Surrogate-model predictions for real and hypothetical materials (not calculations).

We ran ML-r2SCAN on monoclinic TaNiN₂ in #12 and found that its bulk modulus is 215 GPa.

When YAgGe2S6 in C2/c is calculated with ML-r2SCAN (remark: without LO-TO splitting), the top optical phonon is 433 cm-1.

We ran ML-r2SCAN+rVV10 with HSE06 band edges on a Zr-on-La substitution in orthorhombic AuLaBaTeSe₂ in #63 (remark: further charges may be stable) and found that its transition level above valence band (+1/0) is 1.19 eV.

We ran ML-r2SCAN on orthorhombic RuSrRa₂O₆ in #61 and found that its mean electron mass is 4.3 m_e.

When the AlₓGa₁₋ₓAs (x = 0.6875)/Al₀.₅Ga₀.₅As₀.₈₇₅P₀.₁₂₅ heterojunction, (001) orientation, at the in-plane lattice constant of GaAs is calculated with ML-HSE06 with spin–orbit coupling (remark: this method failed a lab check), the electron barrier from the first layer into the second is 0.04 eV.

We ran ML-r2SCAN+rVV10 on W(110) bonded to calcium hexaboride-type YB₆(111) (remark: this method failed a lab check) and found that its work of separation is 3.49 J/m².

We ran ML-HSE06 on tetragonal WCd₂La₃Sr₃O₁₂ in #142 and found that its predicted band gap is 1.38 eV.

We ran ML-r2SCAN on tetragonal CaRhAuTi in #119 and found that its plasma frequency is 3.27 eV.